Crystal; Space group; Functional; Result
Mg3BeTe4; P-43m; ML-HSEsol; high-frequency dielectric constant ε∞ 5.4
RbIF6; R-3; ML-r2SCAN0; high-frequency dielectric constant ε∞ 2.2
HgLa2O2S2; P42/ncm; ML-HSE06, on the structure from r2SCAN+U; high-frequency dielectric constant ε∞ 5.7
AsO4Ru; Cmcm; ML-HSE06, on the structure from r2SCAN+U; ε∞ (HSE06) 4.8
TlScO3; R3c; ML-r²SCAN; electronic contribution to the dielectric constant from r2SCAN 5.6
Ho2S5Zr; Pnma; ML-r²SCAN; electronic contribution to the dielectric constant from r2SCAN 8
Ca2Ga3In3O11; P1; ML-r²SCAN; electronic contribution to the dielectric constant from r2SCAN 3.8
Ga4InN8ScW; P-1; ML-r²SCAN; electronic contribution to the dielectric constant from r2SCAN 6.3
Be12O21Sb4; P31m; ML-HSE; high-frequency dielectric constant ε∞ 3.4
Al2BaSe4; Cccm; ML-r2SCAN and r2SCAN+rVV10; high-frequency dielectric constant ε∞ 4.7
Be3CaSe4; P-43m; ML-r²SCAN; high-frequency dielectric constant ε∞ 5.3
CoO9P3; Pccn; ML-r2SCAN+U and HSE06; high-frequency dielectric constant ε∞ 2.9
Ag2As4O7SnTh2; P1; ML-r²SCAN; electronic contribution to the dielectric constant from r2SCAN 8
Th7Al6Bi7O33; Cc; ML-r2SCANh; high-frequency dielectric constant ε∞ 4.9
LaMo2(PO4)3; C2; ML-r2SCAN+U and HSE06; high-frequency dielectric constant ε∞ 3.4
strontium selenate; Cmce; ML-HSE; high-frequency dielectric constant ε∞ 2.6